Learned estimates of DFT results for known or invented materials (not first-principles results)

ML-r²SCAN with HSE06's shift gives non-crystalline HfO2-Ta2O5-Al2O3-La2O3 (molar ratio 71.8:10.3:9:9) (remark: a learned potential made the glass; this method failed a lab check) a refractive index at 633 nm of 2.05.

ML-r²SCAN with HSE06's shift predicts that non-crystalline B2O3-GeO2-SiO2 (molar ratio 43.9:37.4:18.7) (remark: a learned potential made the glass; this method failed a lab check) has a refractive index at 633 nm of 1.51.

ML-r²SCAN with HSE06's shift predicts that amorphous C39Si28H23B10 at 2.695 g/cm³ (remark: a learned potential made the glass; this method failed a lab check) has a refractive index at 633 nm of 2.61.

ML-r²SCAN with HSE06's shift gives non-crystalline Ta2O5-SrO (molar ratio 55:45) (remark: a learned potential made the glass; this method failed a lab check) a refractive index at 633 nm of 1.98.

ML-r²SCAN with HSE06's shift gives amorphous Ta28Zr27Ti24Y21 oxide (remark: a learned potential made the glass; this method failed a lab check) a refractive index at 633 nm of 2.17.

ML-r²SCAN with HSE06's shift predicts that non-crystalline In2O3-ZnO-Ga2O3-SnO2 (molar ratio 36.1:31.6:14.3:18) (remark: a learned potential made the glass; this method failed a lab check) has a refractive index at 633 nm of 2.08.

ML-r²SCAN with HSE06's shift predicts that non-crystalline Al2O3-CaO-Nb2O5 (molar ratio 41.7:48.5:9.8) (remark: a learned potential made the glass; this method failed a lab check) has a refractive index at 633 nm of 1.77.

ML-r²SCAN with HSE06's shift gives non-crystalline ZrO2-MgO-Y2O3-In2O3 (molar ratio 77.7:18.7:2.6:1) (remark: a learned potential made the glass; this method failed a lab check) a refractive index at 633 nm of 2.12.

ML-r²SCAN with HSE06's shift predicts that non-crystalline Zn46N41H13 (2.881 g/cc) (remark: a learned potential made the glass; this method failed a lab check) has a refractive index at 633 nm of 2.7.

ML-r²SCAN with HSE06's shift predicts that non-crystalline Al2O3-SrO (molar ratio 66.7:33.3) (remark: a learned potential made the glass; this method failed a lab check) has a refractive index at 633 nm of 1.67.

ML-r²SCAN with HSE06's shift predicts that non-crystalline Mg0.73Al0.27O0.59N0.36 (remark: a learned potential made the glass; this method failed a lab check) has a refractive index at 633 nm of 1.89.

ML-r²SCAN with HSE06's shift predicts that non-crystalline B2O3-In2O3-Ga2O3 (molar ratio 37:32:31) (remark: a learned potential made the glass; this method failed a lab check) has a refractive index at 633 nm of 1.82.